# Output of a DFT surrogate for possibly hypothetical materials

| formula | space group | theory | highest plasma frequency [eV] |
|---|---|---|---|
| Al₂BaGa₆O₉Rh | C2/m | ML-r²SCAN | 2.94 |
| intermetallic Y₄Pd₃Zn | Pmm2 | ML-r²SCAN | 4.16 |
| Ag₄Ca₆In₂Mg₁₅Pb₉ | P6₃/mcm | ML-r²SCAN | 3.60 |
| As₄C₃Zr₁₀ | I4/mmm | ML-r²SCAN | 3.67 |
| potassium lithium chromium selenide K₂LiCrSe₄ | Fddd | ML-r²SCAN+rVV10 | 1.28 |
| silver copper fluoride AgCuF₄ | I4/mcm | ML-r²SCAN+U | 1.29 |
| intermetallic KInBi | P4/nmm | ML-r²SCAN | 4.44 |
| Y3InO2 | Pmmn | ML-r²SCAN | 2.15 |
| intermetallic Ba₅Ga₃Ag₂Sn | P6̄m2 | ML-r²SCAN | 2.23 |
| Ag₂Au₂Ca₅Nb₂Ru | Pmn2₁ | ML-r²SCAN | 2.94 |
| magnesium iridium boride Mg₂Ir₄B₃ | Cmce | ML-r²SCAN | 3.78 |
| intermetallic Li₆Cd₃Tl | P2₁/m | ML-r²SCAN | 5.45 |
| CuIrSr₃Y₃Zn | P6̄ | ML-r²SCAN | 2.66 |
| YAg2 | C2/m | ML-r²SCAN | 4.40 |
| CaIr₄O₂₄Sc₄Sr₃ | P4/nmm | ML-r²SCAN | 1.38 |
| Nb₁₀S₅Se₄Tb | P3̄m1 | ML-r²SCAN | 3.12 |
| intermetallic YCuGa₂Al | I4̄m2 | ML-r²SCAN | 4.70 |
| intermetallic Mg₆ZrTiGa₈ | C2 | ML-r²SCAN | 4.46 |
| intermetallic Cu₃Au₅ | P4/mmm | ML-r²SCAN | 8.09 |
| strontium palladium barium germanide Sr₃Pd₂Ba₂Ge₄ | Immm | ML-r²SCAN | 3.41 |
| intermetallic Sc₃Ru₂Au | P4/mmm | ML-r²SCAN | 5.24 |
| intermetallic LaAg₂ | Imma | ML-r²SCAN | 4.21 |
| chromium scandium germanide CrScGe | Pnma | ML-r²SCAN | 2.39 |
| CoGa₂Hf₂Pd₇Pt₄ | I4/mmm | ML-r²SCAN | 3.57 |